Machine-learning estimates, not calculations

* Si2N2O [Cmc21], interstitial Li next to interstitial vanadium (V, which isn't a vacancy): ML-estimated hybrid DFT (HSE06) association energy (positive = bound) for Li_i′ + vanadium_i′ ⇌ (Li_i-vanadium_i)′′ 0.1 eV
* litharge-type SnO, Sb_Sn-H_i pair: ML-estimated HSE06 complex binding energy with E_F at mid-gap -0.15 eV
* bulk hexagonal BN, Al_B-Y_B complex: ML-HSE06 E_B (neutral) 0.28 eV
* HfZrO4 [Pc], Br on O's site next to La on Zr's site, an ordered alloy: estimated HSE06 binding energy (positive if they attract) (Br_O(+3) + La_Zr(+1) → Br_O–La_Zr(+4)) 0.73 eV
* α-Al2O3 [R-3c], Co_i defect and one Sn atom in place of a host Al atom side by side: ML-predicted HSE06 complex binding energy with E_F at the valence band's top -1.44 eV
* zinc-blende ZnS, nearest-neighbour pair of a single Zn vacancy and Be occupying one Zn site: ML-predicted HSE06 charge-neutral pair binding energy 0.28 eV
* α-quartz SiO2, Si monovacancy directly beside the Ca_Si substitutional defect: ML-HSE06 binding energy of the pair in charge state +1 4.16 eV
* α-GaN, C on N's site next to Hf on Ga's site: estimated HSE06 binding energy (positive if they attract) (C_N(0) + Hf_Ga(+1) → C_N–Hf_Ga(+1)) 0.03 eV